A fitted model's guesses for real and hypothetical materials (not simulated directly):

Calculations on CsNpUO6 (space group Imma) with ML-HSE06 yield a predicted electronic band gap of 2.81 eV.
Calculations on Li₂Te (space group No. 62) with ML-DD-r²SCANH with spin-orbit coupling yield a predicted electronic band gap of 3.66 eV.